Estimates, from a fitted model

Columns: ML-estimated formation enthalpy [eV/atom]; ML-estimated thermal conductivity [W/(m K)]; ML-estimated bulk modulus [GPa]; ML-estimated Debye temperature [kelvins]; ML-estimated Young's modulus [GPa]
FeV2 is -0.12 32 201 531 247
Sn2MnO4 is -1.84 3.4 81 316 80
AsO3 is -1.16 13 51 422 105
Sn6La6P4O31 is -2.87 3.0 123 417 132
Be3Rb4H10 is -0.32 2.8 16.9 287 28.4
Zn4Y2S9 is -1.38 2.3 62 326 77
Si4N15 is -0.02 26 34.8 523 71
NdCs2O6 is -1.72 1.0 37.8 213 39.3
Ga6Sr2O11 is -2.51 3.5 107 429 126
SnI is -0.37 0.77 19.8 131 24.2
O7Ti6 is -2.91 5.4 206 654 252
In3EuCl11 is -1.63 0.8 19.1 169 22.6
Ti6Co is -0.11 10 116 369 115
Mn2NbTe4 is -0.52 1.4 33.6 171 54
BiLi2 is -0.55 15 29.9 201 40.9
RbHCl2 is -1.54 1.1 13.6 179 17.1